Surrogate-model predictions for known or invented materials

ML-r2SCAN run on 82GeO2-18MgO glass (mol%) (remark: a learned potential made the glass) finished: E_form = -2.21 eV atom⁻¹
ML-r²SCAN+D3 run on Ge16S75Se9 glass (remark: a learned potential made the glass) finished: E_form = -0.08 eV atom⁻¹
ML-r2SCAN run on amorphous Si56Y23Sr21 oxynitride with 38% N (remark: a learned potential made the glass) finished: E_form = -2.49 eV atom⁻¹
ML-r2SCAN run on amorphous As76Mg24 oxide (remark: a learned potential made the glass) finished: E_form = -2.09 eV atom⁻¹
ML-r2SCAN run on 44.6MgO-14.3Sc2O3-24TiO2-17.1SiO2 glass (mol%) (remark: a learned potential made the glass) finished: E_form = -3.14 eV atom⁻¹
ML-r2SCAN run on Si0.68Ta0.27Al0.05O1.167N0.629 glass (remark: a learned potential made the glass) finished: E_form = -2.17 eV atom⁻¹
ML-r²SCAN+D3 run on As13Te46Se41 glass (remark: a learned potential made the glass) finished: E_form = 0.08 eV atom⁻¹
ML-r²SCAN+D3 run on Sb22Ta8Te55Se15 glass (remark: a learned potential made the glass) finished: E_form = -0.09 eV atom⁻¹
ML-r2SCAN run on Al0.68Si0.32O0.973N0.458 glass (remark: a learned potential made the glass) finished: E_form = -2.39 eV atom⁻¹
ML-r²SCAN+D3 run on amorphous As67Ge9Te24 (remark: a learned potential made the glass) finished: E_form = 0.11 eV atom⁻¹
ML-r²SCAN+D3 run on Si27Ge8S65 glass (remark: a learned potential made the glass) finished: E_form = -0.54 eV atom⁻¹
ML-r2SCAN run on 55Al2O3-31La2O3-14Ta2O5 glass (mol%) (remark: a learned potential made the glass) finished: E_form = -3.32 eV atom⁻¹
ML-r2SCAN run on 68.1Al2O3-31.9SiO2 glass (mol%) (remark: a learned potential made the glass) finished: E_form = -3.07 eV atom⁻¹
ML-r2SCAN run on 63.9SiO2-21.8La2O3-14.3Al2O3 glass (mol%) (remark: a learned potential made the glass) finished: E_form = -3.25 eV atom⁻¹
ML-r2SCAN run on Si0.58Al0.42O1.51N0.187 glass (remark: a learned potential made the glass) finished: E_form = -2.74 eV atom⁻¹
ML-r²SCAN+D3 run on amorphous As28Ge6Ga10Te49Se7 (remark: a learned potential made the glass) finished: E_form = -0.01 eV atom⁻¹
ML-r2SCAN run on 89Ga2O3-11Al2O3 glass (mol%) (remark: a learned potential made the glass) finished: E_form = -2.34 eV atom⁻¹
ML-r²SCAN+D3 run on As11Se89 glass (remark: a learned potential made the glass) finished: E_form = 0.07 eV atom⁻¹
ML-r²SCAN+D3 run on Ge42Sb24S34 glass (remark: a learned potential made the glass) finished: E_form = -0.06 eV atom⁻¹
ML-r2SCAN run on amorphous As oxynitride with 11% N (remark: a learned potential made the glass) finished: E_form = -1.62 eV atom⁻¹
ML-r²SCAN+D3 run on As35Se48Sb17 glass (remark: a learned potential made the glass) finished: E_form = -0.06 eV atom⁻¹
ML-r2SCAN run on 46.4Al2O3-32.1Ta2O5-21.4SiO2 glass (mol%) (remark: a learned potential made the glass) finished: E_form = -3.02 eV atom⁻¹
ML-r2SCAN run on amorphous Si60Al20Mg20 oxide (remark: a learned potential made the glass) finished: E_form = -2.95 eV atom⁻¹
ML-r2SCAN run on 50.8Al2O3-41.3SiO2-7.9Sc2O3 glass (mol%) (remark: a learned potential made the glass) finished: E_form = -3.12 eV atom⁻¹